ML estimates for possibly hypothetical materials (not calculations)

At the ML-r²SCAN+D3 level, amorphous As11Si7S51Te31 (remark: a learned potential made the glass) shows an estimated energy gap excluding band tails of 1.39 eV.

According to ML-DFT-r2SCAN, alpha-AlBaCaF7 has a high-frequency dielectric constant of 2.21.

At the ML-DFT-r2SCAN level, amorphous SiO2/HfO2 with a mixed-oxide dipole layer (75% B, 25% Gd) (remark: a learned potential made the glass; this method failed a lab check; the HfO2 is largely crystalline) shows a threshold-voltage change (ΔV_TH) of -0.263 V.

At the ML model of a dielectric-dependent hybrid+SOC level, the PbHf0.25Sn0.75O3–Sr0.5Pb0.5SnO3 heterointerface, strained to SrTiO3 (001) (remark: this method failed a lab check) shows a conduction band step from the first layer to the second layer of -0.01 eV.

At the ML-DFT-r2SCAN level, trigonal CoCr3Te6 (space group P-31c, no. 163) (remark: without LO-TO splitting) shows a highest Γ-point phonon frequency of 234 cm^-1.

According to ML-r²SCAN+rVV10, Ga(010) deposited on Ti-terminated tetragonal perovskite-structured PbTiO3(100) (remark: this method failed a lab check) has a work of separation (WoS) of 0.83 J/m².

At the ML-DFT-r2SCAN level, hexagonal ordered Si0.75Ge0.25C (space group P63mc, no. 186) shows an α_V/3 at 300 K of 2.4 10⁻⁶/K.

At the ML-r²SCAN+rVV10 level, bilayer TiNiS4 (remark: this method failed a lab check) shows an interlayer separation energy of 0.355 J/m².

According to ML-DFT-r2SCAN, orthorhombic Ga3RuY2 (space group P2221, no. 17) has a bulk modulus of 98 GPa.

At the ML model of the study of a defect (r²SCAN, against HSE06's band edges) level, interstitial hydrogen (H_{i}) in triclinic AlBiO6RhY (space group P-1, no. 2) (remark: further charges may be stable) shows a ΔH_f of the defect at E_F = E_VBM + E_g/2 in its most favorable growth limit of 1.48 eV.

At the ML-DFT-r2SCAN level, amorphous Ga39Sc25Co19B17 (remark: a learned potential made the glass) shows a per-atom formation energy of -0.30 eV per atom.

According to ML-DFT-HSE06, monoclinic BaBe2Cd2MgO16P4 (space group C2/c, no. 15) has an estimated band-gap energy of 5.88 eV.

According to ML-r²SCAN+rVV10, ReCd11As24 (space group P1) has an isotopically pure average lattice thermal conductivity at 300 K (r2SCAN, BTE) of 1.82 W/(m K).

At the ML-DFT-r2SCAN level, hexagonal Mn2NSi (space group P63/mmc, no. 194) shows an estimated band-gap energy of 0.00 eV.

At the ML-r²SCAN+rVV10 with HSE06 band edges level, C2/m Ca3V2O8(100)/Pa-3 MgTe2(110) shows a valence band step from the substrate to the film of -3.46 eV.

At the ML-r²SCAN+rVV10 with HSE06 band edges level, a P6/mmm HfB2(10-11) contact on P-3m1 MgBe2N2(10-11) (remark: this method failed a lab check) shows a φ_Bn of 3.45 eV.

According to ML-DFT-r2SCAN, the (21-31) surface of rhombohedral Si8Sr3Ti (space group R32, no. 155) has a surface energy σ of 0.86 J/m².

According to ML-DFT-HSE06, silicon-site phosphorus (P_{Si}) in wurtz-kesterite Cu2S4SiZn (remark: further charges may be stable) has a transition level ε(0/−) measured from the VBM of 1.87 eV.

According to ML-DFT-r2SCAN, orthorhombic SeTe2Y (space group Cmcm, no. 63) has an intrinsic resistivity at 300 K of 18.0 μΩ-cm.

According to ML-DFT-r2SCAN, the (10-14) surface of rhombohedral Ca3O6S (space group R-3, no. 148) has an ionization energy of 4.68 eV.

At the ML-DFT-r2SCAN level, ZrGe2 on top of GaAs(001) shows an interfacial energy per unit area (γ_int) of 0.17 J/m².

According to ML-r²SCAN+rVV10, the (001) surface of monoclinic Br7Ge2Rb3 (space group P21/c, no. 14) has an ionization energy of 5.69 eV.

At the ML-r²SCAN+rVV10 level, Pm-3m HfRu(110)/F-43m InP(111)B (remark: this method failed a lab check) shows a work of interfacial separation of 3.03 J/m².

According to ML-DFT-r2SCAN, Zn2VO3(PO4) (space group Cm) (remark: without LO-TO splitting) has a highest Γ-point phonon frequency of 1075 cm^-1.

According to ML-r²SCAN+rVV10, amorphous Ge62Sb26Se12 (remark: a learned potential made the glass) has a per-atom formation energy of 0.12 eV per atom.

According to ML-r²SCAN+rVV10, orthorhombic As2SiZn (space group Pmc21, no. 26) has a hole effective mass m_h* of 0.33 m0.

According to ML-r²SCAN+rVV10 with HSE06 band edges, F-43m ZnS(110) on I4/mmm K2MgH4(001) has a valence band step from the substrate to the film of -0.30 eV.

According to an ML model of a dielectric-dependent hybrid+SOC, KTa0.5Nb0.5O3/LaSc0.75Lu0.25O3 on LaYO3(001) (remark: this method failed a lab check) has a conduction band step from the first layer to the second layer of 3.00 eV.

At the ML-DFT-HSE06 level, tetragonal Mn3O22Ta2Th3Tl6 (space group P4/mmm, no. 123) shows an estimated band-gap energy of 1.09 eV.

At the ML-r²SCAN+rVV10 level, monolayer arsenene on HfTe2 shows an unrelaxed work of separation W_sep of 0.22 J/m².

At the ML-DFT-r2SCAN level, tetragonal CaNb2Zn3 (space group P4/mmm, no. 123) shows an estimated band-gap energy of 0.00 eV.

According to ML-DFT-r2SCAN, the (102) surface of monoclinic NbSnTa4 (space group C2/m, no. 12) has an electron work function of 4.07 eV.